Calculated results with some random noise added

{"compound": "HfZrO4", "space_group": "Pc", "system": "N on O's site, an ordered alloy", "method": "approximate hybrid DFT (HSE06)", "E(+/−) - E_VBM [eV]": 1.46}
{"compound": "corundum (Al₂O₃)", "system": "Zn–vacancy complex (Zn_Al–V_Al)", "method": "approximate hybrid DFT (HSE06)", "remark": "Zn_Al–v_Al(-4) may not be converged; Zn_Al–v_Al can rearrange into a lower defect", "E(3−/4−) - E_VBM [eV]": 2.54}
{"compound": "monoclinic Ga₂O₃", "system": "C–H complex (C_O–Hᵢ)", "method": "approximate hybrid DFT (HSE06)", "remark": "C_O–H_i(+5) may not be converged; the host may rearrange around C_O–H_i(+5)", "E(5+/3+) - E_VBM [eV]": 1.12}
{"compound": "rhombohedral LaAlO3", "space_group": "R-3c", "system": "N on O's site next to a vacancy of Al", "method": "approximate hybrid DFT (HSE06)", "remark": "the host may rearrange around N_O–v_Al(+4)", "E(4+/2+) - E_VBM [eV]": 1.61}